Approximate values from a learned model for possibly hypothetical materials (not calculations).

AuTb3O6 in P-1, 300 K by ML-r2SCAN → c-axis lattice thermal conductivity 7 W/m-K
ordered Mg0.4375Zn0.0625Cd0.5Te in Cm, 300 K by ML-r2SCAN+rVV10 → c-axis lattice thermal conductivity 3.5 W/m-K
Gd2O2Se in P-3m1, at 300 K by ML-r2SCAN → c-axis lattice thermal conductivity 10 W/m-K
WAlSr4O8 in C2/m, 300 K by ML-r2SCAN+U → c-axis lattice thermal conductivity 4 W/m-K
LaKO2 in R-3m, 300 K by ML-r2SCAN → c-axis lattice thermal conductivity 2.4 W/m-K
AuLiCl3 in I4/mmm, 300 K by ML-r2SCAN+rVV10 → c-axis lattice thermal conductivity 0.9 W/m-K
K2CoCl4 in Pnma, at 300 K by ML-r2SCAN+U → c-axis lattice thermal conductivity 0.5 W/m-K
ordered SrTe0.25S0.75 in Pmmm, 300 K by ML-r2SCAN+rVV10 → c-axis lattice thermal conductivity 5 W/m-K
Ca2MgAs2 in Cmc21, at 300 K by ML-r2SCAN+rVV10 → c-axis lattice thermal conductivity 2.6 W/m-K
CaLiP in Pnma, 300 K by ML-r2SCAN → c-axis lattice thermal conductivity 5 W/m-K
zircon-type VYO4, 300 K by ML-r2SCAN → c-axis lattice thermal conductivity 11 W/m-K
Ni2Mg4O7 in Cmce, 300 K by ML-r2SCAN+U → c-axis lattice thermal conductivity 13 W/m-K
YbCsO2 in R-3m, 300 K by ML-r2SCAN → c-axis lattice thermal conductivity 4 W/m-K
CdLi2SiTe2Se2 in Cmc21, 300 K by ML-r2SCAN+rVV10 → c-axis lattice thermal conductivity 2.7 W/m-K
AlNbO3 in P-1, at 300 K by ML-r2SCAN → c-axis lattice thermal conductivity 22 W/m-K
Ag2MgP2O6 in C2/c, at 300 K by ML-r2SCAN+rVV10 → c-axis lattice thermal conductivity 1.9 W/m-K